Crystal; Symmetry; System; Functional; Remark; Result
Pd5Te4; P21; -; ML-r²SCAN+rVV10; -; plasma frequency 3.0 eV
HfI2; Cc; -; ML-r²SCAN+U+rVV10; -; bulk modulus 25 GPa
ZnNi3GePt2O12; Cm; temp. 300 K; ML-r²SCAN+U; -; isotopically pure lattice thermal conductivity 9 W/(m K)
1L-α-In2Se3 (tetrahedral In down)/Rh (111) interface; -; -; ML-r²SCAN+rVV10; -; unrelaxed work of separation 1.2 J/m²
Ba2Au; I41/amd; (101) surface; ML-r2SCAN; -; work function 2.3 eV
CaBeBCN; Fmmm; -; ML-r²SCANh; -; predicted band gap 1.6 eV
Mn3La2O9; C2/m; -; ML-r2SCAN; -; hole mass 3.0 m_e
R-3m HgIn (11-20) covered by Fm-3m Al (111); -; -; ML-r²SCAN+rVV10; this method failed a lab check; work of separation 1.2 J/m²